Estimated by a model fitted to DFT

- V(100) [Im$\bar{3}$m]/Zn$_2$V$_2$O$_7$(110) [C2/m] stack: surrogate r2SCAN+rVV10 (remark: this method failed a lab check: work of separation) work of separation (WoS) 3 J/m²
- Mo$_2$C(010) [Pbcn]/Ta$_3$N$_5$(001) [Cmcm] stack: surrogate r2SCAN+rVV10 (remark: this method failed a lab check: work of separation) work of separation (WoS) 3.2 J/m²
- Pmmn CrSBr(001) on I4/mmm RbAgO(101): surrogate r2SCAN+rVV10 work of separation (WoS) 0.3 J/m²
- P21/m In6S7(100) on P-3m1 SrMg2As2(0001): surrogate r2SCAN+rVV10 work of separation (WoS) 0.7 J/m²